These calculated values have been blurred a little, so none is exact.

Approximate r²SCAN+rVV10 with HSE06 band edges | PtSeTe/SnS2 bilayer (remark: unreliable, as it has next to no gap) | conduction band offset Ec(PtSeTe) − Ec(SnS2) | 0.9 eV
For InOBr/phosphorene bilayer, the approximate r²SCAN+rVV10 with HSE06 band edges conduction band offset Ec(InOBr) − Ec(phosphorene) is about 0.11 eV.
If you need the conduction band offset Ec(PtTeSe) − Ec(Cu2WS4) for PtTeSe/Cu2WS4 bilayer, approximate r²SCAN+rVV10 with HSE06 band edges gives about -0.69 eV.
The predicted conduction band offset Ec(PtTe2) − Ec(PtTeSe) for PtTe2/PtTeSe bilayer (remark: unreliable, as it has next to no gap), using approximate r²SCAN+rVV10 with HSE06 band edges, is about -0.1 eV.
Property: conduction band offset Ec(Sb2Te3) − Ec(InSe); system: Sb2Te3/InSe bilayer; approximate r²SCAN+rVV10 with HSE06 band edges value: 0.01 eV.
The value we adopt for the approximate r²SCAN+rVV10 with HSE06 band edges conduction band offset Ec(GaTe) − Ec(HfSSe) of GaTe/HfSSe bilayer is 0.68 eV.
If you need the conduction band offset Ec(BiOI) − Ec(WS2) for BiOI/WS2 bilayer, approximate r²SCAN+rVV10 with HSE06 band edges gives -0.94 eV.
When WTe2/HfS2 bilayer (remark: unreliable, as it has next to no gap) is treated with approximate r²SCAN+rVV10 with HSE06 band edges, the conduction band offset Ec(WTe2) − Ec(HfS2) is about 1.2 eV.
System: CF/W0.75Mo0.25S2 bilayer; functional: approximate r²SCAN+rVV10 with HSE06 band edges; conduction band offset Ec(CF) − Ec(Mo0.25W0.75S2): about 0.0 eV.
The approximate r²SCAN+rVV10 with HSE06 band edges value of the conduction band offset Ec(WSeTe) − Ec(PtSeTe) for WSeTe on PtSeTe is about 0.3 eV.
The conduction band offset Ec(Sb2Te3) − Ec(InSe) obtained with approximate r²SCAN+rVV10 with HSE06 band edges for Sb2Te3/InSe bilayer is -0.59 eV.
Approximate r²SCAN+rVV10 with HSE06 band edges | In2Se3-tet/PbBi2Te4 bilayer | conduction band offset Ec(In2Se3-tet) − Ec(PbBi2Te4) | 1.20 eV
[approximate r²SCAN+rVV10 with HSE06 band edges] The conduction band offset Ec(WSeTe) − Ec(MoSSe) for WSeTe/MoSSe bilayer is 0.43 eV.
The table lists the approximate r²SCAN+rVV10 with HSE06 band edges conduction band offset Ec(LaOBr) − Ec(WSi2N4) for LaOBr/WSi2N4 bilayer as about 0.16 eV.
For TeO2/MoTe2 bilayer, the approximate r²SCAN+rVV10 with HSE06 band edges conduction band offset Ec(TeO2) − Ec(MoTe2) is about 0.32 eV.
The approximate r²SCAN+rVV10 with HSE06 band edges value of the conduction band offset Ec(Mo0.25W0.75S2) − Ec(MoSeTe) for W0.75Mo0.25S2/MoSeTe bilayer is about -0.06 eV.
